Machine-learning estimates, not calculations

Interstitial lithium next to a rhenium atom occupying a zirconium lattice site (Li_{i}–Re_{Zr}) in monoclinic ZrO2 was studied in surrogate HSE06 (remark: shallow levels aren't counted), where its transition level ε(+/0) measured from the VBM equals 4.41 eV.
Within estimated HSE06, a scandium atom occupying a hafnium lattice site next to an iodine atom occupying an oxygen lattice site (ScHf–IO) in baddeleyite-type HfO2 (remark: shallow levels aren't counted) is found to have a transition level ε(6+/4+) measured from the VBM of 0.49 eV.